# Output of a DFT surrogate

ML-DD-RSH-CAM run on BiYO2Se (P21/m), Cu_Y (remark: further charges may be stable) finished: transition level above valence band (0/-1) = 0.3 eV
ML-r2SCAN with HSE06 band edges run on RaAg2SnS4 (Ama2), Fe on Sn's site (remark: further charges may be stable) finished: transition level above valence band (0/-1) = 0.5 eV
ML-hybrid DFT (HSE06) run on ordered BeSn0.5Ge0.5As2 (I-4), Dy atom occupying a Sn lattice site (remark: further charges may be stable; 4f levels left out) finished: transition level above valence band (0/-1) = 0.0 eV
ML-hybrid DFT (HSE06) run on Cs2Cu2SnS4 (Fddd), Cs vacancy (remark: further charges may be stable) finished: transition level above valence band (0/-1) = 0.2 eV
ML-hybrid DFT (HSE06) run on Pt4CoZn3La8O24 (P1), Co_i (remark: further charges may be stable) finished: transition level above valence band (0/-1) = 2.7 eV
ML-r2SCAN with HSE06 band edges run on zinc vanadium oxide Zn2V2O7 (P-1), N_O (remark: further charges may be stable) finished: transition level above valence band (0/-1) = 1.7 eV
ML-DD-RSH-CAM run on rubidium magnesium antimonide RbMg4Sb3 (P4/mmm), V_Sb (remark: further charges may be stable) finished: transition level above valence band (0/-1) = 1.6 eV
ML-DD-RSH-CAM run on barium lanthanum tantalum oxide Ba2LaTaO6 (P21/c), Ta_i (remark: further charges may be stable) finished: transition level above valence band (0/-1) = 5.6 eV
ML-hybrid DFT (HSE06) run on chalcopyrite InCuTe2, C_Te (remark: further charges may be stable) finished: transition level above valence band (0/-1) = 0.2 eV
ML-r2SCAN with HSE06 band edges run on C15H9NO3 (P-1), Mg_C (remark: further charges may be stable) finished: transition level above valence band (0/-1) = 2.4 eV
ML-r2SCAN+rVV10 with HSE06 band edges run on RbSbS2 (P-1), Ge_Sb (remark: further charges may be stable) finished: transition level above valence band (0/-1) = 1.1 eV
ML-r2SCAN with HSE06 band edges run on Hf3O3N2 (Cm), Nb_Hf (remark: further charges may be stable) finished: transition level above valence band (0/-1) = 3.5 eV
ML-r2SCAN with HSE06 band edges run on Sc2O2S (P63/mmc), Br_S (remark: further charges may be stable) finished: transition level above valence band (0/-1) = 3.3 eV
ML-hybrid DFT (HSE06) run on Ge7Si9 (Pm), Ga_Ge (remark: further charges may be stable) finished: transition level above valence band (0/-1) = 0.0 eV
ML-r2SCAN+rVV10 with HSE06 band edges run on C9H7AgN2 (P21), V_H (remark: further charges may be stable) finished: transition level above valence band (0/-1) = 2.9 eV
ML-r2SCAN+rVV10 with HSE06 band edges run on intermetallic Ba2MgBi2 (Cmc21), Li_Mg (remark: further charges may be stable) finished: transition level above valence band (0/-1) = 0.0 eV